ML-HSE06 gives YHfNbO6 (Pna21, No. 33) an electronic contribution to the dielectric constant of 4.40.

ML-r2SCAN gives amorphous SiO2/HfO2 with an oxide layer of 50% Rb and 50% Ga (remark: a learned potential made the glass; this method failed a lab check; the HfO2 is largely crystalline) a threshold voltage shift ΔVth of -1.025 V.